Surrogate-model predictions

a PtSn (101̄1) (P6₃/mmc)/BaB₂Se₆ (001) (Cmce) stack was studied in ML-r2SCAN+rVV10 (remark: this method failed a lab check: work of separation), where its work of separation equals 0.9 J/m².

Within ML-r2SCAN+rVV10, a Ta₂Si (112) (I4/mcm)/CuAl₂ (110) (I4/mcm) stack is found to have a work of separation of 4.3 J/m².

a Lu₂SiO₅ (101̄) (C2/c)/SrNiF₆ (112̄0) (R3̄m) stack was studied in ML-r2SCAN+rVV10, where its work of separation equals 1.1 J/m².

Within ML-r2SCAN+rVV10, Cmcm ScGe(010) on Pbam Ru5Si3(110) is found to have a work of separation of 3.9 J/m².

a SrGa₄ (112) (I4/mmm)/InGaSb₂ (100) (P4̄m2) [zincblende (110)] stack was studied in ML-r2SCAN+rVV10 (remark: this method failed a lab check: work of separation), where its work of separation equals 0.9 J/m².

a CaCd₂Sb₂ (0001) (P3̄m1)/ZrO₂ (111) (Fm3̄m) stack was studied in ML-r2SCAN+rVV10, where its work of separation equals 0.5 J/m².

Within ML-r2SCAN+rVV10, a Fe₂B (101) (I4/mcm)/Ni₃Se₂ (011̄2) (R32) stack is found to have a work of separation of 1.9 J/m².

a FeNi₃ (100) (Pm3̄m)/V₃Sb (111) (Pm3̄n) stack was studied in ML-r2SCAN+rVV10, where its work of separation equals 4.6 J/m².

Within ML-r2SCAN+rVV10, a ScRh₃ (111) (Pm3̄m)/KCuO₂ (110) (Cmcm) stack (remark: this method failed a lab check: work of separation) is found to have a work of separation of 2 J/m².

a TaN (101̄1) (P6̄m2)/Hf₅Ge₃ (101̄0) (P6₃/mcm) stack was studied in ML-r2SCAN+rVV10, where its work of separation equals 3.7 J/m².

a Ta₂Ni (110) (I4/mcm)/La (0001) (P6₃/mmc) stack was studied in ML-r2SCAN+rVV10, where its work of separation equals 3.3 J/m².

a Zn (0001) (P6₃/mmc)/BaAg₂ (011) (Imma) stack was studied in ML-r2SCAN+rVV10, where its work of separation equals 1.3 J/m².

Within ML-r2SCAN+rVV10, Fd-3m ZrW2(111) on Cmc21 Si2N2O(100) (remark: this method failed a lab check: work of separation) is found to have a work of separation of 3.9 J/m².

a MgPd (110) (Pm3̄m)/WTe₂ (001) (Pmn2₁) stack was studied in ML-r2SCAN+rVV10, where its work of separation equals 0.9 J/m².

N-terminated TaN (112̄1) (ε-TaN structure) covered by Ce (111) was studied in ML-r2SCAN+rVV10 (remark: this method has passed no lab check, and failed one on pairs that react), where its work of separation equals 3.7 J/m².

a Cu₂CdSnS₄ (001) (I4̄2m)/GeF₂ (100) (P2₁2₁2₁) stack was studied in ML-r2SCAN+rVV10, where its work of separation equals 0.3 J/m².